Compound	Theory	Remark	Density [g/cm3]
amorphous As28Ge9Se63	ML-r2SCAN+rVV10	a learned potential made the glass	4.3
amorphous 33.3In2O3-44SnO2-22.7SiO2 (mol%)	ML-r2SCAN+rVV10	a learned potential made the glass	6.0
amorphous Fe81B14Ti5	ML-r2SCAN	a learned potential made the glass	7.3
amorphous 56.2Ta2O5-28.1MgO-15.6TiO2 (mol%)	ML-r2SCAN+rVV10	a learned potential made the glass	6.9